- La6WO12 (space group R-3, #148), O vacancy (V_O) diffusion, ion charge: -2, path: the easiest: ML-r²SCAN on a learned potential's paths migration barrier 0.92 eV
- tantalum in rhodium at 500 K: ML-r2SCAN meta-GGA free energy of segregation to grain boundaries -0.19 eV
- Sr0.5Pb0.5Hf0.25Ti0.75O3/La0.5Y0.5ScO3 on KNbO3(001): an ML model of a dielectric-dependent hybrid + SOC (remark: this method failed a lab check) electron barrier from the first layer into the second 2.74 eV
- Cd2SiO5 (space group Fddd): ML-HSE06 hybrid DFT electronic permittivity 3.11
- LiNbO3 (space group R-3c): ML-r2SCAN meta-GGA electronic permittivity by r2SCAN 5.56
- trigonal GeO2(01-11) on top of rhombohedral Al2O3(11-23): ML-r²SCAN+rVV10 (remark: this method failed a lab check) work of separation 2.24 J/m²
- a-Hf0.38Ta0.35Ba0.27Ox: ML-r²SCAN+rVV10 (remark: a learned potential made the glass) formation energy -3.42 eV/atom
- La3Ta–a-HfO2 interface: ML-r2SCAN meta-GGA (remark: a learned potential made the glass) unrelaxed work of separation 3.08 J/m²